Surrogate-model predictions

P63/mmc ScTe(10-13) on Im-3m Fe(100) / ML-estimated r2SCAN+rVV10 / work of separation: 2.94 J/m²
film of iron (100) [Im-3m] on KGa3 (112) [I-4m2] / ML-estimated r2SCAN+rVV10 (remark: this method failed a lab check: work of separation) / work of separation: 2.28 J/m²
film of nickel monosilicide (111) [Pnma] on LaMg2 (100) [Fd-3m] / ML-estimated r2SCAN+rVV10 / work of separation: 2.75 J/m²
film of molybdenum phosphide (10-10) [P-6m2] on tetrairon nitride (111) [Pm-3m] / ML-estimated r2SCAN+rVV10 / work of separation: 4.46 J/m²
film of CaMg2Bi2 (0001) [P-3m1] on disilicon dinitride oxide (110) [Cmc21] / ML-estimated r2SCAN+rVV10 / work of separation: 1.43 J/m²
film of calcium oxide (100) [Fm-3m] on lithium antimonide (110) [Fm-3m] / ML-estimated r2SCAN+rVV10 / work of separation: 0.6 J/m²
film of TaNi3 (010) [Pmmn] on AuSn (0001) [P63/mmc] / ML-estimated r2SCAN+rVV10 / work of separation: 3.48 J/m²
film of AuZn (111) [Pm-3m] on silver (111) [Fm-3m] / ML-estimated r2SCAN+rVV10 / work of separation: 2.07 J/m²